Estimated by a model fitted to DFT

crystal; functional; remark; work of separation [J/m²]
Nb (100)/Ga (111) junction; surrogate r2SCAN+rVV10; -; 3.64
Mo (111)/MgAl2C2 (0001) junction; surrogate r2SCAN+rVV10; this method failed a lab check: work of separation; 2.52
Pb(001) on VB(111) (CrB structure); surrogate r2SCAN+rVV10; this method has passed no lab check, and failed one on pairs that react; 1.72
Al (100)/LaSeF (10-10) junction; surrogate r2SCAN+rVV10; this method failed a lab check: work of separation; 0.43
ZrS (001)/Ni3Se2 (11-20) junction; surrogate r2SCAN+rVV10; -; 1.9
Pb (001) on a Sr-terminated SrZrO3 (101) substrate; surrogate r2SCAN+rVV10; this method failed a lab check: a work of adhesion's change between two substrates; 0.6
SrTl (110)/TaO2 (101) junction; surrogate r2SCAN+rVV10; -; 1.22
HfH2 (101)/Ir (111) junction; surrogate r2SCAN+rVV10; -; 4.07
P4/mmm FePd(001) on R-3m B13C2(0001); surrogate r2SCAN+rVV10; -; 4.49
ZnTe (100)/Cu2CdGeTe4 (001) junction; surrogate r2SCAN+rVV10; -; 0.71
Mo (110) on a Li2O (110) substrate; surrogate r2SCAN+rVV10; this method failed a lab check: a work of adhesion's change between two substrates; 1.57
InGaAs2 (112) [zincblende (110)]/InAs (110) junction; surrogate r2SCAN+rVV10; -; 1.4